We used a machine-learned model to estimate what the named method would give for every value below; these are not calculations or measurements. Some random noise has been added.

Result for Ni at a site normally held by La and interstitial Al side by side in rhombohedral LaAlO3, ML-estimated HSE06 level, pair dissociation energy (energy needed to split the neutral pair into isolated neutral defects): 5.56 eV.
For the association energy (energy released on pairing, with all species neutral) for Mg substituting for W directly beside one Pt atom in an interstitial position in bulk 2H-WSe2, the ML-estimated HSE06 value is 2.0 eV.
The ML-estimated HSE06 data give the pair binding energy for substitutional Cl on the C site directly beside a single Cr interstitial in SiC (F-43m) (remark: all defects neutral) as about 1.69 eV.
For a pair of adjacent defects in α-Al2O3 comprising Ti at an interstitial site and the Co_Al substitutional defect, the neutral binding energy (referenced to the two isolated neutral defects, positive if pairing is favoured) expected from ML-estimated HSE06 is 3.73 eV.
With the ML-estimated HSE06 functional, the defect-defect binding energy for the first-neighbour pair formed by a single Mg atom replacing Al and Br at a site normally held by O in LaAlO3 (R-3c) (remark: all defects neutral) works out to 5.08 eV.
The ML-estimated HSE06 functional places the pair binding energy (energy of the isolated neutral defects minus that of the neutral pair) for Fe at an interstitial site immediately neighbouring interstitial N in SnO2 (P42/mnm) at about 3.09 eV.
The short answer is that the ML-estimated HSE06 pair binding energy (neutral charge states, negative if unbound) for the Ti interstitial immediately neighbouring a single Sb atom replacing Al in AlN is -0.1 eV.
At the ML-estimated HSE06 level, the complex binding energy (sum of the two neutral formation energies minus that of the neutral pair) for the 1NN complex of the O vacancy with the Sb-on-Zn substitution in crystalline InGaZnO4, with Ga and Zn ordered in rows is 1.21 eV.
Question: For the first-neighbour pair formed by Be occupying one Si site and one Al atom in an interstitial position in α-quartz SiO2, what is the neutral-state binding energy in ML-estimated HSE06? Answer: about 9.5 eV.
The value we adopt for the ML-estimated HSE06 pairing energy (isolated neutral defects minus neutral pair, positive if bound) of the 1NN complex of the Si_Ti substitutional defect with a single Cl atom replacing O in rutile TiO2 is about 1.4 eV.
For the pair binding energy (energy of the isolated neutral defects minus that of the neutral pair) of the first-neighbour pair formed by P at a site normally held by Si and one Ni atom in an interstitial position in SiC (P63mc), ML-estimated HSE06 yields 0.9 eV.
This section concerns the nearest-neighbour pair of the Ga monovacancy and Sc at an interstitial site in zinc-blende GaAs, whose complex binding energy (sum of the two neutral formation energies minus that of the neutral pair) in ML-estimated HSE06 is about 4.5 eV.
